# Surrogate-model predictions (not first-principles results)

At the ML-r2SCAN with HSE06 band edges level, a calcium-on-magnesium antisite defect (CaMg) in Ca3Mg4Be2S9 in P-1, No. 2 (defect formation energy minimized over growth conditions) (remark: further charges may be stable) shows a formation energy with Fermi level in mid gap of 0.26 eV.
At the ML-PBEsol level, the (110) HfAl3Si3Pt2 surface in P4/m, No. 83 shows a work function of 4.30 eV.
According to ML-r2SCAN with HSE06 band edges, RhGa on Ge(001) (remark: this method failed a lab check) has an electron barrier of 0.62 eV.
According to ML-r2SCAN+rVV10, Ba3Sr2Cu2Sb4 in Imm2 has a formation energy of -1.00 eV per atom.
According to ML-HSE06, an oxygen self-interstitial (O_i) in La4B6O15 in R3, No. 146 (remark: further charges may be stable) has a transition level above valence band (+1/0) of 0.72 eV.
According to ML-HSE06 + spin-orbit coupling, GaSb/In0.25Al0.75As, pseudomorphic on In0.0625Ga0.9375As(001) (remark: this method failed a lab check) has an electron barrier from the first layer into the second of 0.01 eV.
At the ML-PBEsol + spin-orbit coupling level, BaSr3Ca12Pt2 in Fm-3m, No. 225 shows a resistivity at 300 K of 35.9 μΩ cm.
At the ML-PBEsol level, the (101) SrZn2As2 surface in Pnma, No. 62 shows a surface energy of 0.69 J/m².
At the ML-r2SCAN+rVV10 level, Mg(0001) on Al2O3(100) (β-gallia structure) (remark: this method failed a lab check) shows a work of separation of 0.29 J/m².
At the ML-r2SCAN+rVV10 level, Rb2CrSb2S9 in C2, No. 5 shows a formation energy of -0.61 eV per atom.
At the ML-r2SCAN+rVV10 level, MgTaIn2 in P4/mmm shows a formation energy of 0.01 eV per atom.
At the ML-r2SCAN+rVV10 level, CaY4MgTe8 in P2/m shows a hole mass of 0.59 m_e.